* In<sub>8</sub>IrO<sub>8</sub> (#225), neutral vacant oxygen site, oxygen-rich environment: ML-DFT-r2SCAN formation energy 3.1 eV
* La6Ge3N2 (I4/mmm), neutral N vacancy, N-rich: ML-DFT-r2SCAN formation energy 2.9 eV
* MoPt<sub>5</sub> (#12), neutral vacant platinum site, platinum-rich environment: ML-DFT-r2SCAN formation energy 1.1 eV
* Y<sub>6</sub>As<sub>3</sub>P<sub>2</sub>S (#12), neutral vacant phosphorus site, phosphorus-rich environment: ML-r2SCAN+rVV10 formation energy 4.5 eV
* MgTa<sub>3</sub>S<sub>6</sub> (#31), neutral vacant tantalum site, tantalum-rich environment: ML-DFT-r2SCAN formation energy 4.0 eV
* In<sub>3</sub>AlAs<sub>4</sub> (#215), neutral vacant aluminum site, aluminum-rich environment: ML-DFT-r2SCAN formation energy 4.3 eV
* RhZrTe<sub>4</sub> (#10), neutral vacant rhodium site, rhodium-rich environment: ML-DFT-r2SCAN formation energy 2.3 eV
* DyCoC<sub>2</sub> (#129), neutral vacant carbon site, carbon-rich environment: ML-DFT-r2SCAN formation energy 1.1 eV
* CaCd<sub>2</sub>As<sub>2</sub> (#164), neutral vacant cadmium site, cadmium-rich environment: ML-DFT-r2SCAN formation energy 1.6 eV
* AcCu<sub>2</sub>O<sub>4</sub> (#15), neutral vacant oxygen site, oxygen-rich environment: ML-DFT-r2SCAN formation energy 2.5 eV
* Pt2Pd6Al (Fmmm), neutral Al vacancy, Al-rich: ML-DFT-r2SCAN formation energy 3.8 eV
* SrFe<sub>2</sub>(AsO<sub>4</sub>)<sub>2</sub> (#148), neutral vacant strontium site, strontium-rich environment: ML-r2SCAN+U formation energy 7.0 eV
* Ce<sub>2</sub>CaTiO<sub>6</sub> (#107), neutral vacant calcium site, calcium-rich environment: ML-DFT-r2SCAN formation energy 3.4 eV
* BaY<sub>3</sub>Ta<sub>4</sub>O<sub>12</sub> (#166), neutral vacant oxygen site, oxygen-rich environment: ML-DFT-r2SCAN formation energy 6.2 eV
* AgHg<sub>2</sub>GaS<sub>4</sub> (#31), neutral vacant silver site, silver-rich environment: ML-DFT-r2SCAN formation energy 1.2 eV
* Zr<sub>3</sub>Ta<sub>2</sub>Ge<sub>5</sub> (#166), neutral vacant germanium site, germanium-rich environment: ML-DFT-r2SCAN formation energy 1.5 eV
* Ba<sub>2</sub>S<sub>3</sub> (#8), neutral vacant barium site, barium-rich environment: ML-DFT-r2SCAN formation energy 6.5 eV
* Y<sub>4</sub>CuMg (#62), neutral vacant magnesium site, magnesium-rich environment: ML-r2SCAN+rVV10 formation energy 1.5 eV
* Ba<sub>2</sub>MgUS<sub>6</sub> (#225), neutral vacant magnesium site, magnesium-rich environment: ML-DFT-r2SCAN formation energy 5.3 eV
* Co<sub>4</sub>IrPt<sub>4</sub> (#63), neutral vacant cobalt site, cobalt-rich environment: ML-DFT-r2SCAN formation energy 1.4 eV
* Cs<sub>2</sub>NaNb<sub>3</sub>Te<sub>3</sub>O<sub>18</sub> (#46), neutral vacant oxygen site, oxygen-rich environment: ML-DFT-HSE06 formation energy 1.9 eV
* CaAg (#194), neutral vacant calcium site, calcium-rich environment: ML-DFT-r2SCAN formation energy 1.6 eV
* La<sub>4</sub>TaNbMo<sub>2</sub>N<sub>10</sub> (#148), neutral vacant nitrogen site, nitrogen-rich environment: ML-DFT-r2SCAN formation energy 1.8 eV
* Ca<sub>6</sub>MnGa<sub>6</sub>Rh<sub>5</sub>S<sub>23</sub> (#1), neutral vacant sulfur site, sulfur-rich environment: ML-r2SCAN+rVV10 formation energy 1.5 eV
* Ba<sub>7</sub>SrNbW<sub>4</sub>Au<sub>3</sub> (#156), neutral vacant strontium site, strontium-rich environment: ML-DFT-r2SCAN formation energy 1.5 eV
* C<sub>5</sub>H<sub>9</sub>NO (#14), neutral vacant oxygen site, oxygen-rich environment: ML-DFT-r2SCAN formation energy 3.4 eV
* BeSi<sub>2</sub>As<sub>2</sub> (#119), neutral vacant beryllium site, beryllium-rich environment: ML-DFT-r2SCAN formation energy 2.3 eV
* MgRu2Te5 (I4/mcm), neutral Ru vacancy, Ru-rich: ML-r2SCAN+rVV10 formation energy 0.7 eV
* TaFe<sub>2</sub>C (#139), neutral vacant carbon site, carbon-rich environment: ML-DFT-r2SCAN formation energy 0.9 eV
* Sc8Pt4Ga3Sn (P4/mmm), neutral Ga vacancy, Ga-rich: ML-DFT-r2SCAN formation energy 1.3 eV
* Cr<sub>3</sub>AsCo (#113), neutral vacant chromium site, chromium-rich environment: ML-DFT-r2SCAN formation energy 0.4 eV
* Rb<sub>2</sub>AcPuO<sub>6</sub> (#225), neutral vacant actinium site, actinium-rich environment: ML-DFT-r2SCAN formation energy 12.2 eV